Q: What does ML-r²SCAN+U give for Er5O12S2 (space group C2, no. 5) (remark: 4f levels left out)?
A: The estimated band-gap energy is 1.8 eV.